Machine-learning estimates, not calculations

I4/mmm In(001) on I41/amd TbVO4(110) | surrogate r2SCAN+rVV10 (remark: this method failed a lab check: work of separation) | ideal work of separation (W_sep): 0.6 J m-2
cubic HoTl (100)/hexagonal tungsten carbide (101̄0) interface | surrogate r2SCAN+rVV10 | ideal work of separation (W_sep): 3.98 J m-2
interface between iridium (111) and tantalum hemicarbide (011̄2) (anti-CdI2 structure) | surrogate r2SCAN+rVV10 (remark: this method has passed no lab check, and failed one on pairs that react) | separation work: 4.77 J m-2
face-centered cubic nickel (100)/tetragonal zinc fluoride (101) interface | surrogate r2SCAN+rVV10 (remark: this method failed a lab check: work of separation) | ideal work of separation (W_sep): 1.01 J m-2
cubic lutetium monosulfide (100)/tetragonal CZTSe (001) interface | surrogate r2SCAN+rVV10 (remark: this method failed a lab check: work of separation) | ideal work of separation (W_sep): 1.65 J m-2
P63mc MgTe(11-20) on R-3m CaCN2(01-12) | surrogate r2SCAN+rVV10 | ideal work of separation (W_sep): 0.49 J m-2
L12 NbRh₃ (100)/monoclinic copper germanium selenide (010) interface | surrogate r2SCAN+rVV10 (remark: this method failed a lab check: work of separation) | ideal work of separation (W_sep): 2.68 J m-2
rhombohedral B₁₃C₂ (0001)/hexagonal molybdenum ditelluride (0001) interface | surrogate r2SCAN+rVV10 (remark: this method failed a lab check: work of separation) | ideal work of separation (W_sep): 1.06 J m-2
L21 Co₂MnSn (111)/monoclinic SrGa₄O₇ (110) interface | surrogate r2SCAN+rVV10 (remark: this method failed a lab check: work of separation) | ideal work of separation (W_sep): 2.08 J m-2
hexagonal Pt₂Si₃ (0001)/cubic ruthenium monosilicide (100) interface | surrogate r2SCAN+rVV10 (remark: this method failed a lab check: work of separation) | ideal work of separation (W_sep): 3.16 J m-2
antifluorite dirhodium phosphide (100)/orthorhombic barium indate (100) interface | surrogate r2SCAN+rVV10 (remark: this method failed a lab check: work of separation) | ideal work of separation (W_sep): 2.36 J m-2
tetragonal tungsten disilicide (101)/cubic Cu₃VS₄ (110) interface | surrogate r2SCAN+rVV10 (remark: this method failed a lab check: work of separation) | ideal work of separation (W_sep): 1.3 J m-2